crystal & functional & remark & result \\
\hline
β-Al$_{1.25}$In$_{0.5}$Ga$_{0.25}$O$_3$/β-(Al$_{0.625}$Ga$_{0.375}$)$_2$O$_3$ heterojunction, strained to β-Ga$_2$O$_3$ (001) & an ML model of a dielectric-dependent hybrid+SOC & this method failed a lab check & valence band lineup (β-Al$_{1.25}$In$_{0.5}$Ga$_{0.25}$O$_3$ measured from β-Al$_{1.25}$Ga$_{0.75}$O$_3$) 0.11 eV \\
β-Al$_{0.75}$In$_{0.25}$GaO$_3$/β-(Al$_{0.25}$Ga$_{0.75}$)$_2$O$_3$ heterojunction, strained to β-Al$_{0.25}$In$_{0.5}$Ga$_{1.25}$O$_3$ (010) & an ML model of a dielectric-dependent hybrid+SOC & this method failed a lab check & valence band lineup (β-Al$_{0.75}$In$_{0.25}$GaO$_3$ measured from β-Al$_{0.5}$Ga$_{1.5}$O$_3$) -0.08 eV \\
PbHfO$_3$/YScO$_3$ heterojunction, strained to La$_{0.5}$Bi$_{0.5}$Al$_{0.5}$Sc$_{0.5}$O$_3$ (001) & an ML model of a dielectric-dependent hybrid+SOC & this method failed a lab check & valence band lineup (PbHfO$_3$ measured from YScO$_3$) 0.83 eV \\
β-(Al$_{0.625}$Ga$_{0.375}$)$_2$O$_3$/β-Al$_{0.25}$Bi$_{0.25}$Ga$_{1.5}$O$_3$ heterojunction, strained to β-Ga$_2$O$_3$ (010) & an ML model of a dielectric-dependent hybrid+SOC & this method failed a lab check & valence band lineup (β-Al$_{1.25}$Ga$_{0.75}$O$_3$ measured from β-Al$_{0.25}$Bi$_{0.25}$Ga$_{1.5}$O$_3$) -0.31 eV \\
β-Ga$_2$O$_3$/β-(Al$_{0.625}$Ga$_{0.375}$)$_2$O$_3$ heterojunction, strained to β-Al$_{0.25}$In$_{0.5}$Ga$_{1.25}$O$_3$ (010) & an ML model of a dielectric-dependent hybrid+SOC & this method failed a lab check & valence band lineup (β-Ga$_2$O$_3$ measured from β-Al$_{1.25}$Ga$_{0.75}$O$_3$) 0.10 eV \\
KTa0.25Sb0.75O3/SrHf0.5Ge0.5O3 on Sr0.5Pb0.5Hf0.25Sn0.75O3(001) & an ML model of a dielectric-dependent hybrid+SOC & this method failed a lab check & valence band lineup (KTa$_{0.25}$Sb$_{0.75}$O$_3$ measured from SrHf$_{0.5}$Ge$_{0.5}$O$_3$) -0.05 eV \\
β-Al0.25In0.25Ga1.5O3/β-Al1.5In0.5O3 on β-AlGaO3(010) & an ML model of a dielectric-dependent hybrid+SOC & this method failed a lab check & valence band lineup (β-Al$_{0.25}$In$_{0.25}$Ga$_{1.5}$O$_3$ measured from β-Al$_{1.5}$In$_{0.5}$O$_3$) 0.27 eV \\
β-AlIn0.25Ga0.75O3/β-Al0.5In0.5GaO3 on β-Ga2O3(010) & an ML model of a dielectric-dependent hybrid+SOC & this method failed a lab check & valence band lineup (β-AlIn$_{0.25}$Ga$_{0.75}$O$_3$ measured from β-Al$_{0.5}$In$_{0.5}$GaO$_3$) -0.29 eV \\